Rough figures, taken from calculations and perturbed at random

SiO₂ (P3₂21), zinc diffusing interstitially, α-quartz, charge state 0 by approximate HSE => E_mig along [0 0 1] 0.03 eV
baddeleyite (ZrO₂), (Ca_{Zr}–Ta_{Zr}) defect complex by approximate HSE => E_b (Ca_{Zr}[2−] + Ta_{Zr}[0] -> (Ca_{Zr}–Ta_{Zr})[2−], energy released on pairing) 0.9 eV
4H-SiC, (B_{Si}–Be_{Si}) defect complex by approximate HSE => E_b (B_{Si}[−] + Be_{Si}[2−] -> (B_{Si}–Be_{Si})[3−], energy released on pairing) -0.94 eV
rhombohedral perovskite LaAlO₃, (Mg_{Al}–V_{Al}) defect complex by approximate HSE (remark: the host may rearrange around Mg_Al–v_Al(+2); the host may rearrange around Mg_Al–v_Al(0)) => (0/2+) level relative to the valence band maximum 0.64 eV